These calculated values have been blurred a little, so none is exact.

The acceptor level (-1/0) above E_v obtained with approximate hybrid DFT (HSE06) for Ag on Cd's site next to P on Te's site in zinc-blende CdTe (F-43m) (remark: the host may rearrange around Ag_Cd–P_Te(0)) is about 0.4 eV.
Approximate PBE0 | a defect pair of an Al substitutional on Si and a Si-on-Hf antisite defect in HfSiO₄ (No. 141) (remark: Al_Si–Si_Hf(+1) can rearrange into a lower defect; Al_Si–Si_Hf can rearrange into a lower defect; the host may rearrange around Al_Si–Si_Hf(+1)) | donor level (0/+1) above E_v | 1.04 eV
Approximate hybrid DFT (HSE06) puts the donor level (0/+1) above E_v for a defect pair of an O-site vacancy and an O-site vacancy in m-ZrO₂ at 4.31 eV.
Property: transition level (+1/+3) above E_v; system: a defect pair of a Ge substitutional on Y and a N substitutional on O in cubic Y₂O₃ (No. 206); approximate DFT (r2SCAN) value: 0.66 eV.
The entry for a defect pair of a Si substitutional on Hf and an O self-interstitial in HfO₂ (No. 29) records the approximate DFT (r2SCAN) double donor level (+1/+2) above E_v as 0.1 eV.
Q: What is the approximate hybrid DFT (HSE06) double donor level (+1/+2) above E_v for a defect pair of a Mg substitutional on B and a N-on-B antisite defect in h-BN? A: 0.61 eV.
Result for a defect pair of a N substitutional on O and a N substitutional on O in monoclinic HfO₂ (No. 14) (remark: N_O–N_O(+6) may not be converged), approximate DFT (r2SCAN) level, transition level (+4/+6) above E_v: about -0.29 eV.
For a defect pair of a Mg substitutional on Al and a N substitutional on O in rhombohedral LaAlO₃ (remark: Mg_Al–N_O(+1) has rearranged away from the named sites; the host may rearrange around Mg_Al–N_O(+1)), the transition level (-1/+1) above E_v expected from approximate PBE0 is about 1.39 eV.
Property: transition level (+2/+4) above E_v; system: S on O's site next to a vacancy of O in monoclinic HfO2 (P21/c) (remark: a level of S_O–v_O may be missing); approximate hybrid DFT (HSE06) value: 1.87 eV.
According to approximate PBE0, the triple donor level (+2/+3) above E_v for a defect pair of an Al-site vacancy and an O-site vacancy in rhombohedral LaAlO₃ (No. 167) (remark: the host may rearrange around v_Al–v_O(+3); the host may rearrange around v_Al–v_O(+2)) equals 1.04 eV.
What does approximate DFT (r2SCAN) give for the transition level (-4/-3) above E_v of Si on B's site next to a vacancy of B in h-BN (P63/mmc) (remark: Si_B–v_B(-3) may not be converged; Si_B–v_B(-4) may not be converged; at or just beyond a band edge in HSE06)? about 4.79 eV.
The entry for a defect pair of a Ge substitutional on Si and a Mg substitutional on Si in alpha-quartz SiO₂ (No. 154) (remark: the host may rearrange around Ge_Si–Mg_Si(+1)) records the approximate PBE0 donor level (0/+1) above E_v as about 1.7 eV.
In the approximate PBE0 description of a defect pair of a C substitutional on O and an O-site vacancy in monoclinic ZrO₂, the acceptor level (-1/0) above E_v is about 5.0 eV.
